Formula; Symmetry; Functional; Mean phonon frequency [cm-1]
Mo1 O6 Sr2 Zn1; P312; ML-r2SCAN; 308
As1 H4 Mn1 Mo3 O20 V3; P212121; ML-r2SCAN+U; 558
Br2 Mn2 O6 Sr2 Te1; P21/c; ML-r2SCAN; 269
Al2 Mg1 O7 Pr2; P42/mnm; ML-r2SCAN; 392